Wherever a method is named below, the value is a machine-learned estimate of what it would give, not a calculation or measurement. Some random noise has been added.

Evaluating the interfacial segregation energy for the HfSi2/SiGe(001) interface with a single Al interstitial (remark: an idealized interface) with ML-estimated r2SCAN gives about -2.3 eV.
For a defect pair in In0.5Ga0.5As, with In and Ga in alternate (001) planes (the real alloy is mostly random) with the La_In substitutional defect next to one Au atom in an interstitial position, we find the ML-estimated HSE06 association energy (energy released on pairing, with all species neutral) to be 1.00 eV.
This section concerns the nearest-neighbour configuration of an extra N atom between lattice sites and one Cu atom in an interstitial position in silicon, whose defect binding energy (pair and separate parts all uncharged, positive means bound) in ML-estimated HSE06 is 2.02 eV.
The ML-estimated r2SCAN result for the dopant segregation energy of a single F interstitial at the interface that Ge(001) forms with VNi2 (remark: an idealized interface) is about -1.0 eV.
For the segregation energy per dopant atom of the W_i defect sitting between the YGa2 (relaxed from COD 1523117) film and the Si(001) surface (remark: an idealized interface), ML-estimated r2SCAN yields -1.7 eV.
The ML-estimated r2SCAN value of the segregation energy per dopant atom for Re (hcp) on Si(111) with the Pt interstitial at the interface (remark: an idealized interface) is about -3.1 eV.
As for Ru(0001) on BaO-ended cubic perovskite-type BaZrO3(001) with a sheet density of 1.0e15 Al atoms per cm² between them (remark: not checked against measurements), the work of separation (relaxed, with the impurity staying on whichever surface gives the lower energy) with ML-estimated r2SCAN comes out at 0.5 J/m2.
Using ML-estimated HSE06, we find that the pairwise binding energy for Ge with one P atom in place of a host Ge atom sitting right next to Co on a host lattice site (remark: all defects neutral) is about 1.8 eV.
The relaxed work of separation (impurity left on the energetically preferred surface) for the Mo(110)/Si-ended FeSi-type CoSi(111) junction incorporating 8.0 N atoms per square nanometre (remark: this method has passed no lab check, and failed one on pairs that react), according to ML-estimated r2SCAN+rVV10, is 3.0 J/m2.
The ML-estimated HSE06 number for the pair binding energy (energy of the isolated neutral defects minus that of the neutral pair) of the O interstitial and a substitutional La atom in adjacent positions in the silicon lattice is 1.19 eV.
The ML-estimated r2SCAN+rVV10 prediction for the relaxed work of adhesion of Rh(111) bonded to WO3(010) (monoclinic tungsten trioxide structure) with C impurities at 7.2e14 cm⁻² in between (remark: this method failed a lab check: a work of adhesion's change between two substrates) is 0.8 J/m².
The ML-estimated r2SCAN+rVV10 number for the interfacial work of separation of Sb(0001) bonded to CuAl2-type Ta2Si(101) with F at 11.2 atoms per nm² in between (remark: this method has passed no lab check, and failed one on pairs that react) is 0.7 J/m².
For δ-MoN-type MoN(10-11) covered first with S at an areal density of 14.0 nm^-2 and then with Rh(111) (remark: not checked against measurements), the ML-estimated r2SCAN relaxed adhesion energy (work per area to split the interface, minimized over which surface keeps the impurity) is 1.76 J/m².
The ML-estimated HSE06 functional places the binding energy (separated minus paired, all defects neutral) for a pair of adjacent defects in 3C-SiC comprising one Li atom in an interstitial position and a single Mg atom replacing Si at 2.6 eV.
Evaluating the binding energy (cost of moving the two defects far apart, all species neutral) for Au at a site normally held by Al in the first coordination shell of Mg at a site normally held by Al in AlAs with ML-estimated HSE06 gives 0.5 eV.
